Estimated by a model fitted to DFT

Formula  Method  Remark  Ideal work of separation [J/m^2]
monoclinic Pd5B2(201)/TaN(11-20) (P-6m2) junction  ML-r²SCAN+rVV10  -  3.3
tetragonal Gd2BiO2(001)/tetragonal BaWO4(112) junction  ML-r²SCAN+rVV10  this method failed a lab check: work of separation  1.8
Pb(001) on WC-ended W2C(110) (ζ-Fe2N structure)  ML-r²SCAN+rVV10  this method has passed no lab check, and failed one on pairs that react  1.8
cubic LaN(100)/rhombohedral LaAlO3(01-12) junction  ML-r²SCAN+rVV10  -  1.3
hexagonal Zr5Al3C(0001)/trigonal CaMg2Bi2(0001) junction  ML-r²SCAN+rVV10  this method failed a lab check: work of separation  2.5
P-3m1 ZrTe2(0001) on Pm-3m TlBr(110)  ML-r²SCAN+rVV10  this method failed a lab check: work of separation  0.3
cubic TiN(100)/cubic AuZn(110) junction  ML-r²SCAN+rVV10  -  1.5
tetragonal FePt(001)/TiO2(110) (P4_2/mnm) junction  ML-r²SCAN+rVV10  this method failed a lab check: work of separation  1.9
cubic Nb3Sn(110)/cubic ScPdSb(110) junction  ML-r²SCAN+rVV10  this method failed a lab check: work of separation  3
rhombohedral MgPdF6(01-12)/hexagonal GaN(10-10) junction  ML-r²SCAN+rVV10  -  1.2
hexagonal Nb2GaC(0001)/monoclinic Ir4Si5(100) junction  ML-r²SCAN+rVV10  -  4.1
cubic Ti3AlC(100)/cubic ZnGa2O4(100) junction  ML-r²SCAN+rVV10  this method failed a lab check: work of separation  3.6